None of the values below was calculated or measured; each is a machine-learned estimate of what the named method would yield. Some random noise has been added.

For selenium on a host lattice site at the TaC/Ge(001) interface (remark: an idealized interface), surrogate r²SCAN gives the segregation energy (minimum dopant energy over interface sites minus its energy within the semiconductor) as -2.4 eV.
In this work, the segregation energy (final minus initial energy as the dopant leaves the semiconductor interior for the best interface site) for the tellurium-on-Si substitution located at the Si(001)/Hf boundary (remark: an idealized interface) at the surrogate r²SCAN level is -2.19 eV.
Entry for beryllium on the Si sublattice located at the Si(001)/Ti2AlN (MAX phase) boundary (remark: an idealized interface): surrogate r²SCAN interface segregation energy (lowest-energy interface site minus semiconductor bulk site) = -2.4 eV.
For the sodium interstitial where Cu meets Si(001) (remark: an idealized interface), the surrogate r²SCAN dopant segregation energy (best interface site relative to the semiconductor interior, negative if the interface is preferred) is about -1.07 eV.
For the segregation energy (negative when the best interface site is more stable than a site inside the semiconductor) of an interface between Ti2Cu3 and Si(110) containing interstitial molybdenum (remark: an idealized interface), surrogate r²SCAN yields -2.5 eV.
This section concerns an interface between Tl and Si(001) containing the Bi_Si substitutional defect (remark: an idealized interface), whose interface segregation energy (referenced to the dopant inside the semiconductor, negative if the best interface site attracts it) in surrogate r²SCAN is -2.05 eV.
Result for a single zinc atom replacing Si at the interface of Si(111) with an overlayer of Mo8P5 (remark: an idealized interface), surrogate r²SCAN level, dopant segregation energy (best interface site relative to the semiconductor interior, negative if the interface is preferred): about -1.65 eV.
